Estimated by a model fitted to DFT

zinc-blende InP, interstitial Ni atom neighboring Zr at the In position (Ni_i–Zr_In)
functional: ML-estimated HSE06
complex binding energy (neutral pair from neutral constituents, positive means attraction): 0.09 eV

α-Al2O3 (#167), Y at the Al position neighboring P at the O position (YAl–PO)
functional: ML-estimated HSE06
complex binding energy (P_O^{•••} + Y_Al^{×} -> (P_O-Y_Al)^{•••}, positive means attraction): 1.03 eV